README: all listed values are machine-learned estimates of what the stated method would give and should not be cited as calculations or measurements. Some random noise has been added.

With exchange and correlation described by estimated r2SCAN, the relaxed work of separation for the CuPd(110)/In2O3(110) (bixbyite structure) interface with Mn impurities at 1.1e15 cm⁻² (remark: not checked against measurements) is about 2.7 J/m².
The predicted complex binding energy (sum of the two neutral formation energies minus that of the neutral pair) for In0.5Ga0.5As, with In and Ga in alternate (001) planes (the real alloy is mostly random) with a single Hf atom replacing Ga sitting right next to the P-on-As substitution, using estimated HSE06, is 0.4 eV.
If you need the separation energy per unit area (after relaxation, impurity kept on the side that minimizes the energy) for Cu(111) on anti-anatase-type Mo2N(001) with 6.5 atoms of Al per square nanometre trapped beneath the film (remark: this method has passed no lab check, and failed one on pairs that react), estimated r2SCAN+rVV10 gives about 3.1 J/m².
System: the Pt_i defect adjacent to the Cu interstitial in silicon; functional: estimated HSE06; binding energy (cost of moving the two defects far apart, all species neutral): 0.82 eV.
The pair binding energy obtained with estimated HSE06 for a single Pd interstitial adjacent to P substituting for Ge in SiGe (F-43m) (remark: all defects neutral) is 0.5 eV.
We consider a pair of adjacent defects in monolayer MoS2 comprising a single Sc adatom and an added Co atom on top of the layer, for which the estimated HSE06 binding energy (cost of moving the two defects far apart, all species neutral) is 2.6 eV.
The estimated r2SCAN+rVV10 value of the film-substrate work of separation (including relaxation, with the impurity remaining on the surface where it is more stable) for the Cu(111)/Ti-ended aluminium diboride-type TiB2(0001) stack with a sheet density of 8.4e14 N atoms per cm² between the layers (remark: this method has passed no lab check, and failed one on pairs that react) is 2.4 J/m².
The estimated r2SCAN+rVV10 prediction for the relaxed separation work (lower of the values for leaving the impurity on the film or on the substrate) of Li(110) on Mo2C(111) (ζ-Fe2N structure) with 7.1 atoms of C per square nanometre trapped beneath the film (remark: this method has passed no lab check, and failed one on pairs that react) is about 2.67 J/m2.
The estimated HSE06 number for the pair binding energy (energy of the isolated neutral defects minus that of the neutral pair) of Te substituting for C and an extra vanadium atom between lattice sites in adjacent positions in the 4H-SiC lattice is -0.1 eV.
For reference, the estimated r2SCAN segregation energy per atom (most stable interface position minus a position inside the semiconductor) for an interstitial B atom at the interface of amorphous Si0.6Ca0.4O1.16N0.29 on SiGe(001) (remark: an idealized interface; a learned potential made the glass) is -1.0 eV.
[estimated r2SCAN+rVV10] The relaxed interfacial work of separation for an interface holding P at a coverage of 1.30 ML between In(101) and B-ended Mo2B(001) (CuAl2 structure) (remark: this method has passed no lab check, and failed one on pairs that react) is about 0.8 J/m2.
The predicted segregation energy (energy change on moving the dopant from inside the semiconductor to its most stable interface site) for the B_i defect in the interfacial region of GdSi (FeB type)/SiGe(001) (remark: an idealized interface), using estimated r2SCAN, is -3.35 eV.
